# Properties predicted by machine learning (not simulated directly)

Formula & Method & Remark & Work of interfacial separation [J/m²] \\
\hline
strontium stannate (010) covered by iron (100), fit 2 & ML-r2SCAN+rVV10 & this method failed a lab check & 2.63 \\
Fm-3m PbS(100) on P-3m1 HfS2(0001) & ML-r2SCAN+rVV10 & this method failed a lab check & 0.35 \\